compound	symmetry	case	method	remark	result
amorphous Y75Al25 oxynitride with 48% N	-	-	ML-r2SCAN+rVV10	a learned potential made the glass	density 4.69 g/cm³
Hf2Cu4GePt4Au	F-43m	-	ML-PBEsol + SOC	-	resistivity at 300 K 45.0 μΩ cm
ordered ZnSe0.25S0.75	P-43m, No. 215	nitrogen replacing sulfur (N_{S})	ML-HSE06	further charges may be stable	transition level above valence band (0/-1) 0.23 eV
O5 Sc1 Sr2 Tl1	Ima2, No. 46	-	ML-r2SCAN	-	mean lattice thermal conductivity with one isotope of each element at 300 K by the Boltzmann equation in r2SCAN 2.22 W/(m K)
Zr3Cu2Zn	P4/mmm	Zr and Cu on each other's sites, charge: 0	ML-r2SCAN	-	energy to exchange two nearby atoms 1.61 eV
Zr4BN2	R-3m	(0001) surface	ML-r2SCAN	-	surface energy 1.82 J/m²
hafnium ditelluride(10-10) surface	P-3m1, No. 164	-	ML-vdW-DF-cx	-	surface energy 0.42 J/m²
YMoSi	Pnma	(001) surface	ML-r2SCAN	-	work function 3.24 eV